Properties predicted by machine learning (not simulated directly)

Sb0.13Te0.52Se0.2S0.15 glass by ML-r2SCAN+D3 (remark: a learned potential made the glass) -> formation energy 0.02 eV/atom
Sb0.07Se0.93 glass by ML-r2SCAN+D3 (remark: a learned potential made the glass) -> formation energy 0.07 eV/atom
Si0.46Te0.12Se0.42 glass by ML-r2SCAN+D3 (remark: a learned potential made the glass) -> formation energy -0.23 eV/atom
Mg0.56Si0.28Al0.09Ta0.07O1.43 glass by ML-r2SCAN meta-GGA (remark: a learned potential made the glass) -> formation energy -2.95 eV/atom
amorphous As20Si18S62 by ML-r2SCAN+D3 (remark: a learned potential made the glass) -> formation energy -0.37 eV/atom
Ge0.28Si0.12Te0.18S0.42 glass by ML-r2SCAN+D3 (remark: a learned potential made the glass) -> formation energy -0.27 eV/atom
Al0.43Si0.29Ti0.28O1.78 glass by ML-r2SCAN meta-GGA (remark: a learned potential made the glass) -> formation energy -3.04 eV/atom
amorphous Sb77Mg23 oxynitride with 30% N by ML-r2SCAN meta-GGA (remark: a learned potential made the glass) -> formation energy -1.43 eV/atom
Ga0.06Ge0.13Te0.81 glass by ML-r2SCAN+D3 (remark: a learned potential made the glass) -> formation energy 0.03 eV/atom
Si0.5Mg0.25Al0.25O1.63 glass by ML-r2SCAN meta-GGA (remark: a learned potential made the glass) -> formation energy -2.97 eV/atom
amorphous Al53Sc36Ti11 oxide by ML-r2SCAN meta-GGA (remark: a learned potential made the glass) -> formation energy -3.30 eV/atom
silicon aluminum oxynitride glass (Al/(Si+Al) = 0.09, N/(N+O) = 0.3) by ML-r2SCAN meta-GGA (remark: a learned potential made the glass) -> formation energy -2.27 eV/atom
amorphous Sb54Al37Y9 oxide by ML-r2SCAN meta-GGA (remark: a learned potential made the glass) -> formation energy -2.40 eV/atom
amorphous Si54Al46 oxide by ML-r2SCAN meta-GGA (remark: a learned potential made the glass) -> formation energy -2.99 eV/atom
amorphous Si37Ti36Y27 oxide by ML-r2SCAN meta-GGA (remark: a learned potential made the glass) -> formation energy -3.21 eV/atom
Ga0.12Ge0.22Si0.23Te0.3Se0.13 glass by ML-r2SCAN+D3 (remark: a learned potential made the glass) -> formation energy -0.07 eV/atom
As0.15Sb0.2Te0.65 glass by ML-r2SCAN+D3 (remark: a learned potential made the glass) -> formation energy 0.06 eV/atom
amorphous La56Al33Si11 oxide by ML-r2SCAN meta-GGA (remark: a learned potential made the glass) -> formation energy -3.44 eV/atom
Si0.05Sb0.19Te0.16Se0.6 glass by ML-r2SCAN+D3 (remark: a learned potential made the glass) -> formation energy -0.10 eV/atom
amorphous Al55Mg28Si17 oxide by ML-r2SCAN meta-GGA (remark: a learned potential made the glass) -> formation energy -3.02 eV/atom
amorphous Hf61Ge21Al18 oxide by ML-r2SCAN meta-GGA (remark: a learned potential made the glass) -> formation energy -2.88 eV/atom
amorphous Al92Sr8 oxide by ML-r2SCAN meta-GGA (remark: a learned potential made the glass) -> formation energy -3.14 eV/atom
amorphous As48Sb11S15Te26 by ML-r2SCAN+D3 (remark: a learned potential made the glass) -> formation energy 0.06 eV/atom
As0.15Sb0.28Te0.27Se0.3 glass by ML-r2SCAN+D3 (remark: a learned potential made the glass) -> formation energy -0.04 eV/atom
As0.53Te0.47 glass by ML-r2SCAN+D3 (remark: a learned potential made the glass) -> formation energy 0.12 eV/atom
silicon aluminum oxynitride glass (Al/(Si+Al) = 0.44, N/(N+O) = 0.06) by ML-r2SCAN meta-GGA (remark: a learned potential made the glass) -> formation energy -2.84 eV/atom
silicon aluminum titanium oxynitride glass (Al/(Si+Al+Ti) = 0.38, Ti/(Si+Al+Ti) = 0.18, N/(N+O) = 0.14) by ML-r2SCAN meta-GGA (remark: a learned potential made the glass) -> formation energy -2.72 eV/atom
Pb0.13Ge0.37Te0.17Se0.33 glass by ML-r2SCAN+D3 (remark: a learned potential made the glass) -> formation energy -0.15 eV/atom
Ge0.2As0.11Sb0.11Te0.58 glass by ML-r2SCAN+D3 (remark: a learned potential made the glass) -> formation energy 0.06 eV/atom
amorphous La39Se36Y25 oxide by ML-r2SCAN meta-GGA (remark: a learned potential made the glass) -> formation energy -2.82 eV/atom
As0.1Sb0.08Te0.7S0.12 glass by ML-r2SCAN+D3 (remark: a learned potential made the glass) -> formation energy 0.07 eV/atom
Ge0.15As0.18Sb0.23Te0.09Se0.35 glass by ML-r2SCAN+D3 (remark: a learned potential made the glass) -> formation energy -0.05 eV/atom